Neural-network predictions (not simulated directly):

[ML-r2SCAN+U] Ni7Al2O10 (Pmma): electron effective mass = 2.17 m_e
[ML-r2SCAN+rVV10] C12H24CuN10O8 (No. 2): electron effective mass = 29 m_e
[ML-r2SCAN+rVV10] K2CdSbH (No. 11): electron effective mass = 0.35 m_e
[ML-DFT-r2SCAN] CrGeMoWS16 (No. 1): electron effective mass = 5.3 m_e
[ML-DFT-r2SCAN] MgZn4InAlO8 (Pm): electron effective mass = 0.30 m_e
[ML-DFT-r2SCAN] KNaLi2Hg2Se4 (P-1): electron effective mass = 0.250 m_e
[ML-DFT-r2SCAN] ZnZrO3 (Pba2): electron effective mass = 0.51 m_e
[ML-r2SCAN+rVV10] C6H6NCl (P21/m): electron effective mass = 3.7 m_e
[ML-r2SCAN+rVV10] Ba6Te5Se (No. 12): electron effective mass = 0.38 m_e
[ML-DFT-r2SCAN] LaLu(BO3)2 (No. 15): electron effective mass = 3.8 m_e
[ML-r2SCAN+rVV10] Cs3Rb9Y4Cl24 (No. 15): electron effective mass = 4.2 m_e
[ML-r2SCAN+rVV10] BaAl2Se4 (I422): electron effective mass = 0.47 m_e
[ML-r2SCAN+rVV10] H21C14N3O7 (No. 2): electron effective mass = 9.6 m_e
[ML-r2SCAN+U] MnTiO4 (No. 14): electron effective mass = 1.30 m_e
[ML-DFT-r2SCAN] CaAlO(BO3) (No. 37): electron effective mass = 0.52 m_e
[ML-DFT-r2SCAN] MgF2 (No. 122): electron effective mass = 0.58 m_e